GaSb/InP0.6875As0.3125 heterostructure grown on Al0.9375Ga0.0625P(110)
functional: ML-HSE06 with spin–orbit coupling
remark: this method failed a lab check
electron barrier from the first layer into the second: -0.14 eV

Ga0.8125In0.1875N/In0.125Al0.8125Ga0.0625N heterostructure grown on AlN(0001)
functional: ML-HSE06 with spin–orbit coupling
remark: this method failed a lab check
electron barrier from the first layer into the second: 1.09 eV